Al<sub>2</sub>O<sub>3</sub>-ZrO<sub>2</sub> glass (molar ratio 86.9:13.1) was studied in ML-DFT (r2SCAN) (remark: a learned potential made the glass), where its static k value equals 9.5. Within ML-DFT (r2SCAN), Hf<sub>0.52</sub>Si<sub>0.32</sub>La<sub>0.16</sub>O<sub>1.17</sub>N<sub>0.5</sub> glass (remark: a learned potential made the glass) is found to have a static k value of 17.1.